Estimated by a model fitted to DFT

Within ML-estimated r²SCAN+rVV10, hexagonal Zr5Al3C (10-11) on a SnSe (100) (Pnma) substrate (remark: this method failed a lab check: work of separation) is found to have a work of separation of 1.96 J/m².
Td-WTe2 (001) on a hexagonal MoTe2 (0001) substrate was studied in ML-estimated r²SCAN+rVV10 (remark: this method failed a lab check: work of separation), where its work of separation equals 0.31 J/m².
Within ML-estimated r²SCAN+rVV10, L12 NbRh3 (100) on a hexagonal LaZn5 (0001) substrate is found to have a work of separation of 4.24 J/m².
PbF2 (111) with an AgMg (110) overlayer was studied in ML-estimated r²SCAN+rVV10 (remark: this method failed a lab check: a work of adhesion's change between two substrates), where its work of separation equals 0.98 J/m².
cubic YSe (100) on a hexagonal Cr2AlC (0001) substrate was studied in ML-estimated r²SCAN+rVV10, where its work of separation equals 2.14 J/m².
Within ML-estimated r²SCAN+rVV10, fcc Co (111) on an ε-GaSe (0001) substrate (remark: this method failed a lab check: work of separation) is found to have a work of separation of 0.73 J/m².
TiSi2 (010) (Fddd) on a fcc Au (100) substrate was studied in ML-estimated r²SCAN+rVV10, where its work of separation equals 2.81 J/m².
Within ML-estimated r²SCAN+rVV10, cubic LaSb (100) on a cubic PdCu3 (100) substrate is found to have a work of separation of 2.07 J/m².
hcp Tl (0001) on a rhombohedral NaHoS2 (0001) substrate was studied in ML-estimated r²SCAN+rVV10 (remark: this method failed a lab check: work of separation), where its work of separation equals 0.48 J/m².
Within ML-estimated r²SCAN+rVV10, L12 HfIr3 (100) on a tetragonal SnF4 (001) substrate (remark: this method failed a lab check: work of separation) is found to have a work of separation of 1.58 J/m².
Within ML-estimated r²SCAN+rVV10, P4/mcc TaTe4(100) on Pm-3m Ca3SnO(100) (remark: this method failed a lab check: work of separation) is found to have a work of separation of 0.96 J/m².
Fm-3m K2SnCl6(111) on F-43m BAs(111)B was studied in ML-estimated r²SCAN+rVV10, where its work of separation equals 1.07 J/m².
Pm-3n Nb3Ge(111) on R-3m Bi3Se4(0001) was studied in ML-estimated r²SCAN+rVV10, where its work of separation equals 2.93 J/m².
orthorhombic Ru5Si3 (110) on a cubic Ag2O (110) substrate was studied in ML-estimated r²SCAN+rVV10 (remark: this method failed a lab check: work of separation), where its work of separation equals 2.84 J/m².
hexagonal YGa2 (11-20) on a WC-type MoP (10-11) substrate was studied in ML-estimated r²SCAN+rVV10, where its work of separation equals 2.98 J/m².
Within ML-estimated r²SCAN+rVV10, R-3m Ba3V2O8(0001) on Ibam SiS2(100) is found to have a work of separation of 0.17 J/m².
P-6m2 MoC(11-20) on Pnma TlAgTe(001) was studied in ML-estimated r²SCAN+rVV10 (remark: this method failed a lab check: work of separation), where its work of separation equals 1.66 J/m².
cubic BaF2 (111) on a cubic HfO2 (111) substrate was studied in ML-estimated r²SCAN+rVV10, where its work of separation equals 0.65 J/m².
cubic ScAl3 (110) on a rhombohedral Ba3As2O8 (0001) substrate was studied in ML-estimated r²SCAN+rVV10 (remark: this method failed a lab check: work of separation), where its work of separation equals 0.65 J/m².
B2 TiRe (100) on a cubic Ar (110) substrate was studied in ML-estimated r²SCAN+rVV10 (remark: this method failed a lab check: work of separation), where its work of separation equals 0.23 J/m².
orthorhombic BaAg2 (011) on a rhombohedral MoB2 (10-14) substrate was studied in ML-estimated r²SCAN+rVV10, where its work of separation equals 1.69 J/m².
Within ML-estimated r²SCAN+rVV10, Pm-3m YAg(111) on P-4m2 CdZnTe2(001) [zincblende (100)] (remark: this method failed a lab check: work of separation) is found to have a work of separation of 1.91 J/m².
Within ML-estimated r²SCAN+rVV10, cubic TbHg (111) on a rhombohedral NdAlO3 (10-11) substrate (remark: this method failed a lab check: work of separation) is found to have a work of separation of 1.82 J/m².
AlB2-type ThNi2 (0001) on a rhombohedral Ge4As2Te7 (0001) substrate was studied in ML-estimated r²SCAN+rVV10 (remark: this method failed a lab check: work of separation), where its work of separation equals 2.08 J/m².
Within ML-estimated r²SCAN+rVV10, cubic RuAl (111) on a cubic Nb3Sn (100) substrate is found to have a work of separation of 5.25 J/m².
orthorhombic Pt2Ge3 (100) on a fcc Al (110) substrate was studied in ML-estimated r²SCAN+rVV10, where its work of separation equals 2.87 J/m².
fcc Cu (100) on a monoclinic ZrSe3 (101) substrate was studied in ML-estimated r²SCAN+rVV10 (remark: this method failed a lab check: work of separation), where its work of separation equals 1.43 J/m².
Within ML-estimated r²SCAN+rVV10, Cmcm VB(010) on P63mc BeO(11-20) (remark: this method failed a lab check: work of separation) is found to have a work of separation of 1.2 J/m².
Within ML-estimated r²SCAN+rVV10, hexagonal MoS2 (0001) on a hexagonal CdS (0001)A substrate is found to have a work of separation of 0.28 J/m².
Within ML-estimated r²SCAN+rVV10, Os(0001) on Ga2O3(11−20) (corundum structure) (remark: this method failed a lab check: a work of adhesion's change between two substrates) is found to have a work of separation of 2.14 J/m².
TaN (10-10) (P-6m2) on a body-centered tetragonal In (101) substrate was studied in ML-estimated r²SCAN+rVV10, where its work of separation equals 0.98 J/m².
Within ML-estimated r²SCAN+rVV10, trigonal HfSe2 (0001) on a hexagonal PbI2 (0001) [4H polytype] substrate is found to have a work of separation of 0.18 J/m².